Surrogate-model predictions for known or invented materials.

[ML-r2SCAN on a learned potential's paths] BiCoO3 [C2/c], O migration by the vacancy mechanism, charge: -2, path: the easiest: E_m = 0.7 eV
[ML-r2SCAN] Pd5GeSb [P4/mmm, no. 123]: bulk elastic modulus = 158 GPa